Q: What does ML-r2SCAN+rVV10 give for the (010) facet of Sr2BaSb2 [Ibam]?
A: The ionization potential is 3.3 eV.

Task: estimate the ML-r2SCAN+rVV10 with HSE06 band edges result for hexagonal Hf(0001)/hexagonal AlN(11-20), lattice match 2 (remark: this method failed a lab check).
Answer: φBn 2.3 eV

Q: What does ML-r2SCAN+rVV10 give for the (01-11) facet of Si2Se [P-3m1]?
A: The work function φ is 4.8 eV.

Q: What does ML-HSE06 with spin–orbit coupling give for the GaSb/Cd0.5Mg0.5S0.4375Se0.5625 heterojunction, coherently strained to (001)-oriented GaSb (remark: this method failed a lab check)?
A: The CBM of Cd0.5Mg0.5S0.4375Se0.5625 relative to GaSb is -0.2 eV.

Task: estimate the ML-r2SCAN+rVV10 with HSE06 band edges result for the Pt3Sn(111)–CaF2(110) interface.
Answer: φBn 4.9 eV

Q: What does ML-r2SCAN give for a-SiO2-La2O3 (molar ratio 73.4:26.6) (remark: a learned potential made the glass)?
A: The energy of formation per atom is -3.3 eV per atom.

Task: estimate the ML-r2SCAN with HSE06 band edges result for a missing O atom in AgSiTeO6 [C2/c] (remark: further charges may be stable).
Answer: donor level (+/0) above Ev 1.2 eV

Q: What does ML-PBEsol give for the (100) facet of ZnGeO3 [C2/m]?
A: The ionization potential is 7.0 eV.

Q: What does ML-r2SCAN+U give for Cu7NiCr8O32 [P-1]?
A: The rigidity modulus is 35 GPa.

Task: estimate the ML-r2SCAN+rVV10 result for amorphous Si32B22N46 at 2.064 g/cm³ (remark: a learned potential made the glass).
Answer: ΔE_form -0.7 eV per atom

Q: What does ML-r2SCAN with HSE06's shift give for amorphous Co42Al38Mg20 oxide (remark: a learned potential made the glass; this method failed a lab check)?
A: The estimated E_Tauc is 4.1 eV.

Q: What does ML-r2SCAN+rVV10 give for the Co(0001)–NaTaO3(010) interface (remark: this method failed a lab check)?
A: The interfacial work of separation is 0.7 J m-2.

Q: What does ML-r2SCAN with hybrid band edges give for a-Si0.7Be0.3O1.7 deposited on GaSb (remark: a learned potential made the glass; this method failed a lab check)?
A: The conduction-edge offset (Si0.7Be0.3O1.7 relative to GaSb) is 3.9 eV.

Q: What does ML-r2SCAN give for Ca3Rh2H12 [P-3m1]?
A: The hole effective mass is 1.6 m_0.

Q: What does ML-r2SCAN give for the (001) facet of Ba2Cr2In4Te15Mo2Pb [P1] (from the bulk band edges)?
A: The ionization potential is 4.8 eV.

Task: estimate the ML-r2SCAN+rVV10 with HSE06 band edges result for orthorhombic Ag2GeO3(001) on top of orthorhombic Ca3GeO(121).
Answer: VBM of Ag2GeO3 relative to Ca3GeO -1.7 eV

Q: What does ML-r2SCAN give for Ni6Sn4Ir2RuRh5 [C2/m]?
A: The Drude plasma energy ħΩ_p is 2.9 eV.

Q: What does ML-r2SCAN give for the Pd(Sn) alloy at 400 K?
A: The intergranular segregation free energy is -0.3 eV.

Task: estimate the ML-HSE06 result for CsNa2FeO3 [Pnma].
Answer: optical permittivity ε_opt 3.2

Q: What does ML-r2SCAN give for Ti6Be2Zn6Ga6Fe13 [Cmc21]?
A: The bulk modulus K is 128 GPa.

Task: estimate the ML-RPBE result for the (211) facet of Hf2Mn [Fd-3m].
Answer: O adsorption energy (RPBE) -3.2 eV

Q: What does ML-r2SCAN give for the (010) facet of K2Ba3Ta2Re2O13 [Cmcm]?
A: The ionization potential is 1.2 eV.

Task: estimate the ML-r2SCAN result for a-SiO2-GeO2-ZnO (molar ratio 62:21:17) (remark: a learned potential made the glass).
Answer: static k value 5.2

Task: estimate the ML-r2SCAN+U result for the (0001) surface of Ag2MnCl6 [R-3].
Answer: ionization potential 7.4 eV